According to ML-DFT-r2SCAN, Zn2CrSi3 in P21 has a Pugh's ratio B/G of 1.39.
At the ML-DFT-r2SCAN level, Li4ZnP2 in P63mc shows a Pugh's ratio B/G of 1.227.
According to ML-DFT-r2SCAN, AuZn2Ga8 in C2/m has a Pugh's ratio B/G of 3.70.
According to ML-DFT-r2SCAN, La2Sn2Zn in I4/mmm has a Pugh's ratio B/G of 1.80.
According to ML-DFT-r2SCAN, Ni3CuGa3 in Ia-3d has a Pugh's ratio B/G of 2.67.
According to ML-DFT-r2SCAN, BaAm2MnS5 in I4/mcm has a Pugh's ratio B/G of 1.92.
At the ML-r2SCAN+rVV10 level, B22H42 in P-1 shows a Pugh's ratio B/G of 2.03.
At the ML-DFT-r2SCAN level, SnGe2O4 in P42/mbc shows a Pugh's ratio B/G of 2.71.
At the ML-DFT-r2SCAN level, ZrTa5C6 in C2/m shows a Pugh's ratio B/G of 1.43.
At the ML-r2SCAN+rVV10 level, Y2Te3 in R-3c shows a Pugh's ratio B/G of 2.61.
At the ML-DFT-r2SCAN level, Hf4YRu3 in P4/mmm shows a Pugh's ratio B/G of 1.89.
According to ML-DFT-r2SCAN, Y8Ca2Al in C2/m has a Pugh's ratio B/G of 1.77.
At the ML-DFT-r2SCAN level, CaTi2AgO6 in Cmmm shows a Pugh's ratio B/G of 2.17.
At the ML-DFT-r2SCAN level, K3VO2Se2 in P21/c shows a Pugh's ratio B/G of 2.01.
According to ML-r2SCAN+rVV10, LaCaPdZn in R3m has a Pugh's ratio B/G of 3.38.
According to ML-r2SCAN+rVV10, MgPu8O16 in P-3m1 has a Pugh's ratio B/G of 2.57.
At the ML-DFT-r2SCAN level, GdZnGa in P63/mmc shows a Pugh's ratio B/G of 1.34.
At the ML-DFT-r2SCAN level, Y4TaAl12 in Im-3m shows a Pugh's ratio B/G of 1.52.
According to ML-DFT-r2SCAN, CaCu6Ge2 in C2/m has a Pugh's ratio B/G of 2.52.
At the ML-r2SCAN+rVV10 level, NbOBr3 in P-421m shows a Pugh's ratio B/G of 1.56.
At the ML-r2SCAN+rVV10 level, Sr2IrO5 in Pna21 shows a Pugh's ratio B/G of 1.92.
According to ML-DFT-r2SCAN, Ti3Ru2Al3 in P-62m has a Pugh's ratio B/G of 2.03.
According to ML-r2SCAN+rVV10, Al2BiP in I-42d has a Pugh's ratio B/G of 1.79.
According to ML-DFT-r2SCAN, Zr2Mo4Zn3C3 in C2/c has a Pugh's ratio B/G of 1.83.